Neural-network predictions for possibly hypothetical materials (not simulated directly).

compound; symmetry; functional; energy offset of the next same-spin conduction band [eV]
Cl6 Mg1 Pu1; R-3; ML-r2SCAN+rVV10; 0.06
Cl8 H2 Os1 Rb1; P-1; ML-r2SCAN+rVV10; 0.04
Al1 Ba1 Bi2 Fe2 O8; Ccce; ML-r2SCAN+U; 0.11
Ca1 F6 Ru1; P-31c; ML-r²SCAN; 0.00
Ga1 Mn1 O5 Y1; Pbam; ML-r2SCAN+U; 0.01
Br4 Cd1 H2 I4 Mn1; P1; ML-r2SCAN+U+rVV10; 0.69
Ca2 O6 Sn1 V1; R-3; ML-r2SCAN+U; 0.04
Cl2 F2 Mn1 Rb2; I4/mmm; ML-r2SCAN+U; 0.49
Ge12 H20 O2 V2; Cm; ML-r2SCAN+rVV10; 0.18
Br4 Cl4 Fe2 Mn1; C2/m; ML-r2SCAN+U+rVV10; 0.02
Cr1 Na1 O4 Rb2; P21; ML-r2SCAN+U; 0.01
Fe1 O7 Sb1 Y2; P-1; ML-r2SCAN+U; 0.06